Estimates from a network trained on simulations for known or invented materials (not calculations)

With ML-r²SCAN, we obtain for La in Ag at 550 K a segregation free energy at grain boundaries (ΔF_seg) of -0.94 eV.
With ML-r²SCAN, we obtain for Se solute in Mo at 850 K a segregation free energy at grain boundaries (ΔF_seg) of -1.42 eV.
Calculations on Nb in W at 800 K with ML-r²SCAN yield a segregation free energy at grain boundaries (ΔF_seg) of -0.30 eV.
With ML-r²SCAN, we obtain for Te solute in Cu at 550 K a segregation free energy at grain boundaries (ΔF_seg) of -0.95 eV.